Within ML-r²SCAN with HSE06 band edges, CoGa$_{3}$/Ga$_{2}$AsP(110) (remark: this method failed a lab check) is found to have a Schottky barrier Φ$_{n}$ of 1.12 eV.
Within ML-r²SCAN with HSE06 band edges, NbRh/SiGe(100) (remark: this method failed a lab check) is found to have a Schottky barrier Φ$_{n}$ of 0.67 eV.
Mg$_{2}$Au/SiGe(100) was studied in ML-r²SCAN with HSE06 band edges (remark: this method failed a lab check), where its Schottky barrier Φ$_{n}$ equals 0.63 eV.
Within ML-r²SCAN with HSE06 band edges, ZrCu5 on InAlAs2(110) (remark: this method failed a lab check) is found to have a Schottky barrier Φ$_{n}$ of 0.40 eV.
Within ML-r²SCAN with HSE06 band edges, ErBi/CdS(0001) (remark: this method failed a lab check; 4f levels left out) is found to have a Schottky barrier Φ$_{n}$ of -0.27 eV.
Within ML-r²SCAN with HSE06 band edges, PdPb$_{2}$/AlGaSb$_{2}$(110) (remark: this method failed a lab check) is found to have a Schottky barrier Φ$_{n}$ of 0.52 eV.
Within ML-r²SCAN with HSE06 band edges, Ir$_{2}$Si/Cd$_{2}$SeTe(110) (remark: this method failed a lab check) is found to have a Schottky barrier Φ$_{n}$ of -0.07 eV.
NbS/c-BN(110) was studied in ML-r²SCAN with HSE06 band edges (remark: this method failed a lab check), where its Schottky barrier Φ$_{n}$ equals 3.09 eV.
Within ML-r²SCAN with HSE06 band edges, CrB/c-BN(001) (remark: this method failed a lab check) is found to have a Schottky barrier Φ$_{n}$ of 3.08 eV.
Zr on Ge(111) was studied in ML-r²SCAN with HSE06 band edges (remark: this method failed a lab check), where its Schottky barrier Φ$_{n}$ equals 0.48 eV.
Within ML-r²SCAN with HSE06 band edges, Sc3RuC4 on GaAs(001) (remark: this method failed a lab check) is found to have a Schottky barrier Φ$_{n}$ of 0.34 eV.
NiP/diamond(100) was studied in ML-r²SCAN with HSE06 band edges (remark: this method failed a lab check), where its Schottky barrier Φ$_{n}$ equals 4.44 eV.
ZrZn on InP(001) was studied in ML-r²SCAN with HSE06 band edges (remark: this method failed a lab check), where its Schottky barrier Φ$_{n}$ equals 0.30 eV.
Within ML-r²SCAN with HSE06 band edges, ZrCr$_{2}$/Si(110), with segregated Li (remark: this method failed a lab check) is found to have a Schottky barrier Φ$_{n}$ of 0.33 eV.
ErS/diamond(100) was studied in ML-r²SCAN with HSE06 band edges (remark: this method failed a lab check; 4f levels left out), where its Schottky barrier Φ$_{n}$ equals 4.58 eV.
Within ML-r²SCAN with HSE06 band edges, TiIr$_{3}$/SiGe(110) (remark: this method failed a lab check) is found to have a Schottky barrier Φ$_{n}$ of 0.73 eV.
Within ML-r²SCAN with HSE06 band edges, NbGa$_{3}$/BP(001) (remark: this method failed a lab check) is found to have a Schottky barrier Φ$_{n}$ of 1.06 eV.
YB$_{2}$/SiGe(110) was studied in ML-r²SCAN with HSE06 band edges (remark: this method failed a lab check), where its Schottky barrier Φ$_{n}$ equals 0.69 eV.
Within ML-r²SCAN with HSE06 band edges, YB$_{12}$/InAlAs$_{2}$(110) (remark: this method failed a lab check) is found to have a Schottky barrier Φ$_{n}$ of 0.37 eV.
Within ML-r²SCAN with HSE06 band edges, Ta$_{2}$Co/InAlAs$_{2}$(110) (remark: this method failed a lab check) is found to have a Schottky barrier Φ$_{n}$ of 0.47 eV.
Within ML-r²SCAN with HSE06 band edges, VPt/Ga$_{2}$AsP(001) (remark: this method failed a lab check) is found to have a Schottky barrier Φ$_{n}$ of 1.04 eV.
Pd2Ga on InAs(001) was studied in ML-r²SCAN with HSE06 band edges (remark: this method failed a lab check), where its Schottky barrier Φ$_{n}$ equals -0.31 eV.
Within ML-r²SCAN with HSE06 band edges, MnSi/InAlAs$_{2}$(110) (remark: this method failed a lab check) is found to have a Schottky barrier Φ$_{n}$ of 0.42 eV.
Rh$_{2}$Sn/AlGaSb$_{2}$(001) was studied in ML-r²SCAN with HSE06 band edges (remark: this method failed a lab check), where its Schottky barrier Φ$_{n}$ equals 0.52 eV.